Surrogate-model predictions

Within ML-estimated r2SCAN+rVV10, the tungsten dioxide (100) (tugarinovite type)–iron(110) interface (remark: this method has passed no lab check, and failed one on pairs that react) is found to have an ideal work of separation (W_sep) of 2.57 J/m². Within ML-estimated r2SCAN+rVV10, the nickel disilicide (110)/magnesium titanate (01-12) interface (remark: this method failed a lab check: work of separation) is found to have a separation work of 1.03 J/m².